| Formula | Space group | Case | Method | γ_surf [J m⁻²] |
|---|---|---|---|---|
| germanium antimonide (211) surface | Fm-3m, cubic | - | ML-r²SCAN | 0.47 |
| Na3RhO4 | P2/c | (021) surface | ML-r²SCAN | 0.73 |